Output of a DFT surrogate:

Compound; Space group; Case; Functional; Defect formation energy [eV]
Sc₃SbO₇; #63; neutral antimony monovacancy, in the antimony-rich limit; ML-r2SCAN; 10.51
RbRh₅S₈; #12; neutral rhodium monovacancy, in the rhodium-rich limit; ML-r2SCAN; 2.41
CuMn(SeO4)2; C2/m; neutral O vacancy, O-rich; ML-r2SCAN; 1.06
W2Si3P6Se; P3m1; neutral Se vacancy, Se-rich; ML-r2SCAN+rVV10; 3.28
BaLaCoVO6; P21/c; neutral O vacancy, O-rich; ML-r2SCAN+U; 4.39
TiMn₈Ir₅; #65; neutral iridium monovacancy, in the iridium-rich limit; ML-r2SCAN; 2.31
GaGeSe; #164; neutral gallium monovacancy, in the gallium-rich limit; ML-r2SCAN+rVV10; 2.18
CoIr2O4; Fd-3m; neutral O vacancy, O-rich; ML-r2SCAN; 3.10